Neural-network predictions for materials that may not exist (not simulated directly).

[an ML model of a learned potential] amorphous Ge30Sb23Te47: dens. = 5.73 g/cm^3
[an ML model of a learned potential] amorphous Sb25Ga10S55Se10: dens. = 4.01 g/cm^3
[an ML model of a learned potential] amorphous Si72La20Ta8 oxide: dens. = 3.45 g/cm^3
[an ML model of a learned potential] a-Si27.9Sc4.1Ti3Mg2.2O48.4N14.5: dens. = 2.67 g/cm^3
[an ML model of a learned potential] amorphous germanium-silicon-selenium (49 at.% Ge, 9 at.% Si and 42 at.% Se): dens. = 4.42 g/cm^3
[an ML model of a learned potential] a-Y24.1Ge11.7Al1.9O62.3: dens. = 4.67 g/cm^3
[an ML model of a learned potential] a-Si13.2Sc11.6Al7.4Mg6.6O61.3: dens. = 2.95 g/cm^3
[an ML model of a learned potential] amorphous Si56Al34Ta10 oxynitride with 30% N: dens. = 3.36 g/cm^3
[an ML model of a learned potential] a-Si21.6Y12.5Ti3.8O47.2N14.9: dens. = 3.63 g/cm^3
[an ML model of a learned potential] amorphous Te33Sb23S44: dens. = 4.62 g/cm^3
[an ML model of a learned potential] amorphous Si73La20Ti7 oxide: dens. = 3.09 g/cm^3
[an ML model of a learned potential] a-Y21.1Si19.4O37.5N22: dens. = 4.21 g/cm^3
[an ML model of a learned potential] amorphous Ga58Al42 oxynitride with 39% N: dens. = 3.85 g/cm^3
[an ML model of a learned potential] amorphous Sb22Ge19Se59: dens. = 4.76 g/cm^3
[an ML model of a learned potential] amorphous arsenic-antimony-tellurium-selenium (27 at.% As, 27 at.% Sb, 21 at.% Te and 25 at.% Se): dens. = 5.29 g/cm^3
[an ML model of a learned potential] amorphous Si-doped Al2O3 (17 cation % Si): dens. = 2.82 g/cm^3
[an ML model of a learned potential] amorphous Ge14Si12Ga9S65: dens. = 2.36 g/cm^3
[an ML model of a learned potential] amorphous Mg-doped SiO2 (4 cation % Mg): dens. = 2.19 g/cm^3
[an ML model of a learned potential] a-Sc21.4Si15.5O63.1: dens. = 3.14 g/cm^3
[an ML model of a learned potential] a-Si13.2Al12.5Mg10.5Ti2.7O61.1: dens. = 2.67 g/cm^3
[an ML model of a learned potential] amorphous gallium-antimony-tellurium (8 at.% Ga, 22 at.% Sb and 70 at.% Te): dens. = 5.88 g/cm^3
[an ML model of a learned potential] amorphous As22Ge7Te71: dens. = 5.46 g/cm^3
[an ML model of a learned potential] amorphous Se73Ti18Y9 oxynitride with 6% N: dens. = 3.91 g/cm^3
[an ML model of a learned potential] amorphous S79Sr21 oxide: dens. = 3.22 g/cm^3
[an ML model of a learned potential] amorphous Ge33Ga5As10Te35Se17: dens. = 5.03 g/cm^3
[an ML model of a learned potential] a-Al17Si15.2Sc4.8O63: dens. = 2.67 g/cm^3
[an ML model of a learned potential] amorphous silicon-arsenic-tellurium-sulfur (11 at.% Si, 28 at.% As, 51 at.% Te and 10 at.% S): dens. = 4.68 g/cm^3
[an ML model of a learned potential] amorphous silicon-arsenic-sulfur (18 at.% Si, 28 at.% As and 54 at.% S): dens. = 2.40 g/cm^3
[an ML model of a learned potential] amorphous germanium-arsenic-tellurium-selenium (22 at.% Ge, 27 at.% As, 8 at.% Te and 43 at.% Se): dens. = 4.41 g/cm^3
[an ML model of a learned potential] amorphous germanium-arsenic-selenium (23 at.% Ge, 24 at.% As and 53 at.% Se): dens. = 4.23 g/cm^3
[an ML model of a learned potential] a-Si21.7La16.4O49.5N12.4: dens. = 4.48 g/cm^3
[an ML model of a learned potential] a-Si31.99Al2.09Sc0.7O59.35N5.87: dens. = 2.33 g/cm^3